Properties predicted by machine learning for materials that may not exist

ML-r²SCAN+rVV10 run on CaCs2Te2 (space group Ibam) (remark: without LO-TO splitting) finished: highest zone-center phonon frequency = 216 cm-1
an ML model of a learned potential run on amorphous Ge55As8Te37 finished: density = 5.24 g/cm³
an ML model of the study of a defect (r²SCAN, against HSE06's band edges) run on Ba2AlNbO6 (space group P63mc), interstitial F (remark: further charges may be stable) finished: defect's formation energy in mid-gap, under the growth that favours it = 3.56 eV
ML-r²SCAN+rVV10 with HSE06 band edges run on Pbam Bi2Al4O9(010) on Pmn21 Te2SO7(010) finished: valence offset (film less substrate) = 2.55 eV
ML-r²SCAN run on amorphous Ti57Zn31B12 oxide (remark: a learned potential made the glass) finished: static dielectric constant = 22.0
ML-r²SCAN with HSE06's shift run on amorphous SiO2-ZrO2-Al2O3 (molar ratio 72.8:18.5:8.7) (remark: a learned potential made the glass; this method failed a lab check) finished: predicted Tauc gap = 5.89 eV
ML-HSE run on O20Sb12Si (space group I23), (110) surface, from the bulk band edges finished: ionization energy = 6.09 eV
ML-HSE run on FeLaSc2Te6 (space group Cmc2_1) finished: predicted band gap = 0.90 eV
ML-r²SCAN run on Ca3O12PbZr4 (space group P4_2/nmc) finished: electronic permittivity = 4.66
ML-HSE06 + spin-orbit coupling run on interface of GaAs with AlP0.6875As0.3125 on a (110) AlP substrate (remark: this method failed a lab check) finished: hole barrier from the first layer into the second = 1.10 eV
ML-r²SCAN run on Hf3PdSb7 (space group P2_1/m) finished: shear modulus = 48.8 GPa
ML-r²SCAN+rVV10 with HSE06 band edges run on K(110) on GaN(10−10) (wurtzite structure) finished: electron barrier = 0.79 eV
ML-r²SCAN with hybrid band edges run on ScTa0.14O1.29 in contact with InGaAs2 (remark: a learned potential made the glass; this method failed a lab check) finished: electron barrier = 2.55 eV
ML-r²SCAN+rVV10 run on Be3NSb (space group Pm-3m), (100) surface finished: ionization energy = 4.46 eV
ML-r²SCAN+rVV10 with HSE06 band edges run on Pnma YF3(101) on Fm-3m CaO(100) finished: valence offset (film less substrate) = -4.68 eV
ML-r²SCAN+rVV10 run on Cr2AlC(0001) on top of ThRh3(110) (remark: this method failed a lab check) finished: work of separation = 4.99 J/m²
ML-r²SCAN and r²SCAN+rVV10 run on C12H8FeMoN2O4 (space group P2_1/m) finished: static dielectric constant = 5.14
ML-r²SCAN run on NiPt2Sc (space group Cmcm), neutral scandium vacancy, Sc-rich finished: formation energy = 4.78 eV
ML-HSE run on Pd3P2S8 (space group P-3m1), N on S's site (remark: further charges may be stable) finished: transition level above valence band (0/-1) = 1.11 eV
ML-r²SCAN with HSE06 band edges run on In2Si2O7 (space group C2/m), Pt on In's site, in the growth that favours it most (remark: further charges may be stable) finished: formation energy with Fermi level in mid gap = 1.52 eV
ML-r²SCAN with HSE06 band edges run on Ca4GeSi (space group R-3m), Si vacancy, in the growth that favours it most (remark: further charges may be stable) finished: formation energy with Fermi level in mid gap = 0.90 eV
ML-r²SCAN run on MgNPS2 (space group P2_12_12_1) finished: electronic permittivity by r2SCAN = 3.98
ML-HSE run on Cu6In7S5Se15 (space group C2/m) finished: formation energy = -0.42 eV/atom
ML-r²SCAN+rVV10 with HSE06 band edges run on Pmmn CuTe(001) on C2/c Al2Ge2O7(110), fit 2 (remark: this method failed a lab check) finished: electron barrier = 1.65 eV
ML-r²SCAN run on Ir4GaGe4 (space group P-4c2) finished: plasma frequency = 3.35 eV
ML-r²SCAN+rVV10 with HSE06 band edges run on Bi(0001)/InTaO4(−111) (wolframite type) interface finished: electron barrier = 2.02 eV
ML-r²SCAN+U run on F7FeNa2Ni weberite, (121) surface, from the bulk band edges finished: ionization energy = 7.36 eV
ML-r²SCAN run on C2Ga2Te3Y4 (space group Cmmm) finished: bulk modulus = 67 GPa
ML-r²SCAN+rVV10 run on amorphous HfO2-TeO2 (42 mol% TeO2, balance HfO2) (remark: a learned potential made the glass) finished: formation energy = -2.61 eV/atom
ML-HSE run on mullite-type LaMn2O5 finished: predicted band gap = 3.15 eV
ML-r²SCAN run on Ga2AsSb(001) with a Ti3Ir overlayer finished: interface energy = 0.15 J/m²
ML-r²SCAN+rVV10 run on MgSe2(100) on top of LaMg(111) (remark: this method failed a lab check) finished: work of separation = 3.36 J/m²